Surrogate-model predictions

crystal; symmetry; case; functional; result
diamond-cubic Ge; Fd-3m, #227; Lu_Ge–Ga_Ge; ML-predicted HSE06; E_bind (neutral pair from neutral constituents, energy released on pairing) 0.77 eV
hexagonal La₂O₃; -; Mnᵢ–Cl_O; estimated HSE06; E_bind (Cl_O¹⁺ + Mnᵢ²⁺ → (Cl_O–Mnᵢ)³⁺, energy released on pairing) -0.13 eV
bixbyite In2O3; Ia-3; Lu on In's site next to interstitial Mn; estimated HSE06; E_bind (Lu_In⁰ + Mnᵢ²⁺ → (Lu_In–Mnᵢ)²⁺, energy released on pairing) 0.11 eV
monoclinic Ga₂O₃; -; W_Ga–Cd_Ga; ML-predicted HSE06; E_bind (Fermi energy at mid-gap, energy released on pairing) 1.01 eV
rhombohedral LaAlO₃; R-3c, #167; Zn_La–N_O; ML-predicted HSE06; E_bind (N_O⁴⁺ + Zn_La¹⁺ → (N_O–Zn_La)⁵⁺, energy released on pairing) 1.49 eV
α-SnO; P4/nmm, #129; Ti_Sn–Mn_Sn; ML-estimated HSE06; E_bind (Fermi energy at mid-gap, energy released on pairing) 0.07 eV
zinc-blende GaAs; F-43m, #216; Te_As–C_Ga; surrogate HSE06; E_bind (Fermi energy at the conduction band edge, energy released on pairing) 1.06 eV
zinc-blende ZnS; F-43m, #216; Nb_Zn–Be_Zn; estimated HSE06; E_bind (Be_Zn⁰ + Nb_Zn¹⁺ → (Be_Zn–Nb_Zn)¹⁺, energy released on pairing) 0.13 eV